# Output of a DFT surrogate for known or invented materials (not simulated directly)

With ML-r²SCAN+rVV10, against HSE06's band edges, we obtain for the point defect Sn_Se in HgBe3Se4 (mercury beryllium selenide) (No. 31) a deepest defect level measured from the nearest band edge of 1.3 eV.

Calculations on the point defect H_i in ZnS (zinc sulfide) (No. 186) with ML-r²SCAN, against HSE06's band edges yield a deepest defect level measured from the nearest band edge of 1.4 eV.

With ML-r²SCAN+rVV10, against HSE06's band edges, we obtain for C on O's site in Cs2PbO2 (P-1) a deepest defect level measured from the nearest band edge of 1.2 eV.

Calculations on H on Cl's site in La2PHCl2 (Ibam) with ML-r²SCAN, against HSE06's band edges yield a deepest defect level measured from the nearest band edge of 0.9 eV.

Calculations on In on Si's site in SiC (F-43m) with ML-r²SCAN, against HSE06's band edges yield a deepest defect level measured from the nearest band edge of 0.5 eV.

With ML-r²SCAN, against HSE06's band edges, we obtain for interstitial Cl in ErVO4 (I41/a) (remark: 4f levels left out) a deepest defect level measured from the nearest band edge of 1.9 eV.

Calculations on the point defect Pt_i in ordered Ga0.5Al1.5O3 (No. 148) with ML-r²SCAN, against HSE06's band edges yield a deepest defect level measured from the nearest band edge of 2.8 eV.

Calculations on the point defect Mg_Al in AlTaO4 (aluminum tantalum oxide) (No. 60) with ML-r²SCAN, against HSE06's band edges yield a deepest defect level measured from the nearest band edge of 0.8 eV.